Task: estimate the ML-r2SCAN result for Al3Cu9Ni6Ag2Pd60 [P4/mmm].
Answer: formation energy -0.11 eV per atom

Q: What does ML-r2SCAN+rVV10 give for C20H12P2O2 [P-1]?
A: The formation energy is -0.05 eV per atom.

Q: What does ML-r2SCAN give for Li3Zn9In2F24 [R-3]?
A: The formation energy is -2.58 eV per atom.

Q: What does ML-r2SCAN+rVV10 give for Ca3ZrLa4 [P3m1]?
A: The formation energy is 0.08 eV per atom.